These calculated values have been blurred a little, so none is exact.

The approximate r2SCAN+rVV10 with HSE06 band edges value of the conduction band lineup (BiTeCl measured from InSe) for a BiTeCl/InSe van der Waals heterostructure is -1.64 eV.
Estimated conduction band lineup (CdI$_{2}$ measured from Cu$_{2}$WS$_{4}$) for a CdI$_{2}$/Cu$_{2}$WS$_{4}$ van der Waals heterostructure (approximate r2SCAN+rVV10 with HSE06 band edges): 0.30 eV.
Evaluating the conduction band lineup (antimonene measured from SnS) for an antimonene/SnS van der Waals heterostructure with approximate r2SCAN+rVV10 with HSE06 band edges gives -0.4 eV.
Applied to a Bi$_{2}$Se$_{3}$/antimonene van der Waals heterostructure (remark: unreliable, as it has next to no gap), approximate r2SCAN+rVV10 with HSE06 band edges gives the conduction band lineup (Bi$_{2}$Se$_{3}$ measured from antimonene) as about -1.97 eV.
The approximate r2SCAN+rVV10 with HSE06 band edges conduction band lineup (Sb$_{2}$Te$_{2}$Se measured from HfS$_{3}$) for a Sb$_{2}$Te$_{2}$Se/HfS$_{3}$ van der Waals heterostructure is 0.4 eV.
Turning to an In2Se3-oct/ZrSe$_{3}$ van der Waals heterostructure (remark: unreliable, as it has next to no gap), the approximate r2SCAN+rVV10 with HSE06 band edges conduction band lineup (In$_{2}$Se$_{3}$-oct measured from ZrSe$_{3}$) amounts to about -0.5 eV.
For a WSeTe/Mo$_{x}$W$_{1-x}$Te$_{2}$ (x = 0.75) van der Waals heterostructure, approximate r2SCAN+rVV10 with HSE06 band edges gives the conduction band lineup (WSeTe measured from Mo$_{0.75}$W$_{0.25}$Te$_{2}$) as about 0.54 eV.
Next is LaOCl on ZrNCl, where approximate r2SCAN+rVV10 with HSE06 band edges puts the conduction band lineup (LaOCl measured from ZrNCl) at 2.47 eV.
Entry for HgI2 on GeBi2Te4: approximate r2SCAN+rVV10 with HSE06 band edges conduction band lineup (HgI$_{2}$ measured from GeBi$_{2}$Te$_{4}$) = about 1.08 eV.
Property: conduction band lineup (MoSTe measured from WSTe); system: a MoSTe/WSTe van der Waals heterostructure; approximate r2SCAN+rVV10 with HSE06 band edges value: about -0.7 eV.
The approximate r2SCAN+rVV10 with HSE06 band edges prediction for the conduction band lineup (WSSe measured from MoSe$_{2}$) of a WSSe/MoSe$_{2}$ van der Waals heterostructure is 0.75 eV.
The entry for GeSe on SnS2 (remark: unreliable, as it has next to no gap) records the approximate r2SCAN+rVV10 with HSE06 band edges conduction band lineup (GeSe measured from SnS$_{2}$) as about 1.26 eV.
Going by approximate r2SCAN+rVV10 with HSE06 band edges, the conduction band lineup (GeBi$_{2}$Te$_{4}$ measured from ZnPS$_{3}$) for a GeBi$_{2}$Te$_{4}$/ZnPS$_{3}$ van der Waals heterostructure should be -1.06 eV.
In the case of a LaOCl/CaI$_{2}$ van der Waals heterostructure, the conduction band lineup (LaOCl measured from CaI$_{2}$) from approximate r2SCAN+rVV10 with HSE06 band edges is about 0.4 eV.
